Q: What does ML-r2SCAN+rVV10 with HSE06 band edges give for an YPt₂ (110) [Fd3̄m]/LaAlO₃ (101̄4) [R3̄c] stack (remark: this method failed a lab check)?
A: The Schottky barrier to the conduction band is 1.72 eV.

Q: What does ML-r2SCAN+rVV10 with HSE06 band edges give for a Zr₃Te (110) [I4̄]/MgAl₂O₄ (100) [Fd3̄m] stack (remark: this method failed a lab check)?
A: The Schottky barrier to the conduction band is 2.26 eV.

Q: What does ML-r2SCAN+rVV10 with HSE06 band edges give for a Ni₃Se₂ (101̄1) [R32]/CoCr₂O₄ (111) [Fd3̄m] stack (remark: this method failed a lab check)?
A: The Schottky barrier to the conduction band is 2.14 eV.

Task: estimate the ML-r2SCAN+rVV10 with HSE06 band edges result for a ThP (100) [Fm3̄m]/Cu₃TaTe₄ (100) [P4̄3m] stack (remark: this method failed a lab check).
Answer: Schottky barrier to the conduction band 0.32 eV

Task: estimate the ML-r2SCAN+rVV10 with HSE06 band edges result for Fm-3m Pt(111) on Pna21 CdP2(100) (remark: this method failed a lab check).
Answer: Schottky barrier to the conduction band 1.07 eV

Q: What does ML-r2SCAN+rVV10 with HSE06 band edges give for a NbAu₂ (112̄0) [P6/mmm]/InSe (0001) [P6̄m2] stack (remark: this method failed a lab check)?
A: The Schottky barrier to the conduction band is 0.15 eV.

Q: What does ML-r2SCAN+rVV10 with HSE06 band edges give for a TaRu (111) [P4/mmm]/BaAgP (101̄0) [P6₃/mmc] stack (remark: this method failed a lab check)?
A: The Schottky barrier to the conduction band is 0.58 eV.

Q: What does ML-r2SCAN+rVV10 with HSE06 band edges give for a ScPt₃ (100) [Pm3̄m]/La₂O₃ (0001) [P3̄m1] stack (remark: this method failed a lab check)?
A: The Schottky barrier to the conduction band is 2.31 eV.

Q: What does ML-r2SCAN+rVV10 with HSE06 band edges give for P63/mmc V2AlC(0001) on Fm-3m CrN(100) (remark: this method failed a lab check)?
A: The Schottky barrier to the conduction band is 0.32 eV.

Task: estimate the ML-r2SCAN+rVV10 with HSE06 band edges result for Fd-3m Ti2C(100) on Cmcm InBr(110) (remark: this method failed a lab check).
Answer: Schottky barrier to the conduction band 0.52 eV

Task: estimate the ML-r2SCAN+rVV10 with HSE06 band edges result for P-3m1 Sb2Te(0001) on F-43m CdTe(100), fit 2 (remark: this method failed a lab check).
Answer: Schottky barrier to the conduction band 0.74 eV

Task: estimate the ML-r2SCAN+rVV10 with HSE06 band edges result for a CuAl (001) [C2/m]/CaIn₂P₂ (0001) [P6₃/mmc] stack, coincidence cell 2 (remark: this method failed a lab check).
Answer: Schottky barrier to the conduction band 1.12 eV

Task: estimate the ML-r2SCAN+rVV10 with HSE06 band edges result for a TiN (100) [Fm3̄m]/AlInN₂ (010) [Pmc2₁] [wurtzite (10-10)] stack (remark: this method failed a lab check).
Answer: Schottky barrier to the conduction band 0.50 eV

Task: estimate the ML-r2SCAN+rVV10 with HSE06 band edges result for R-3m PtCoO2(0001) on Pnma SrCO3(001), fit 2 (remark: this method failed a lab check).
Answer: Schottky barrier to the conduction band 1.83 eV

Task: estimate the ML-r2SCAN+rVV10 with HSE06 band edges result for a Ru₇B₃ (112̄0) [P6₃mc]/KH (110) [Fm3̄m] stack (remark: this method failed a lab check).
Answer: Schottky barrier to the conduction band 1.15 eV

Task: estimate the ML-r2SCAN+rVV10 with HSE06 band edges result for a NbN (100) [Fm3̄m]/BaTiF₆ (112̄0) [R3̄m] stack (remark: this method failed a lab check).
Answer: Schottky barrier to the conduction band 0.48 eV